Values estimated by a neural network for materials that may not exist:

| formula | symmetry | method | elastic shear modulus [GPa] |
|---|---|---|---|
| Mn2TlAs2 | P-1 | ML-r2SCAN | 15 |